Crystal, Symmetry, Functional, IP [eV]
MgTl4Sn2HgTe8 (10-1), P1, ML-r²SCAN+rVV10, 4.90